Machine-learning estimates for possibly hypothetical materials:

[ML-DFT (r2SCAN)] Sr3MgTa2O9 (strontium magnesium tantalum oxide) (P2_1/c), (10-1) surface plane: ionisation energy = 5.91 eV
[ML-r2SCAN+rVV10] C2Li2O4(11-1) (P2_1/c): ionisation energy = 6.61 eV
[ML-DFT (r2SCAN)] Na2ZrP2 (P-3m1), (0001) surface: ionisation energy = 2.06 eV
[ML-r2SCAN+rVV10] BiBr4I(11-1) (C2/c): ionisation energy = 6.89 eV
[ML-DFT (r2SCAN)] Be2AuAlO4 (beryllium gold aluminum oxide) (P-3m1), (10-10) surface plane: ionisation energy = 4.64 eV
[ML-r2SCAN+rVV10] NaAgCl4 (sodium silver chloride) (P2_1/c), (001) surface plane: ionisation energy = 7.93 eV
[ML-r2SCAN+rVV10] CsAgTe (cesium silver telluride) (C2/m), (131) surface plane: ionisation energy = 3.94 eV
[ML-r2SCAN+rVV10] AcAsCdSe(001) (Pmmn): ionisation energy = 4.96 eV
[ML-DFT (r2SCAN)] Li8SnO6 (lithium tin oxide) (R-3), (0001) surface plane: ionisation energy = 4.30 eV
[ML-DFT (r2SCAN)] CsVN2 (cesium vanadium nitride) (Fd-3m), (110) surface plane: ionisation energy = 2.97 eV
[ML-r2SCAN+U] Ni2GeO4 (Fd-3m), (100) surface: ionisation energy = 6.93 eV
[ML-DFT (r2SCAN)] AlB15Cu16Se32(110) (I-4): ionisation energy = 5.20 eV
[ML-DFT (r2SCAN)] Pb3FeO4 (lead iron oxide) (P2_13), (210) surface plane: ionisation energy = 4.27 eV
[ML-DFT (r2SCAN)] LiBeN (lithium beryllium nitride) (P-3m1), (0001) surface plane: ionisation energy = 2.55 eV
[ML-r2SCAN+rVV10] Na6O(AsO4)Cl (F-43m), (110) surface: ionisation energy = 4.15 eV
[ML-r2SCAN+rVV10] Bi3In9S14Te2(0001) (P321): ionisation energy = 5.79 eV
[ML-DFT (r2SCAN)] Bi4NiO8 (P-1), (10-1) surface: ionisation energy = 4.51 eV
[ML-r2SCAN+U] FeLi4O9VW(11-2) (P2_1/m): ionisation energy = 6.37 eV
[ML-DFT (r2SCAN)] Cl2I2Li3Na(211) (Cm): ionisation energy = 6.46 eV
[ML-DFT (r2SCAN)] Tl2Te3 (thallium telluride) (Fdd2), (100) surface plane: ionisation energy = 4.63 eV
[ML-r2SCAN+D4] Zn5TeSe4 (I-4m2), (110) surface: ionisation energy = 5.80 eV
[ML-r2SCAN+U] Li2MnU2O8 (lithium manganese uranium oxide) (P-1), (100) surface plane: ionisation energy = 4.92 eV
[ML-r2SCAN+rVV10] N6Sm2Ti3(100) (C2/m) (remark: 4f levels left out): ionisation energy = 3.75 eV
[ML-r2SCAN+rVV10] Ag2AuGa3O6 (silver gold gallium oxide) (C2/m), (100) surface plane: ionisation energy = 5.15 eV